Predictions of a model fitted to DFT for possibly hypothetical materials (not calculations).

ML-r²SCAN predicts that orthorhombic SrCrCoPdP3 (Pbcm, no. 57) has a shear modulus of 48 GPa.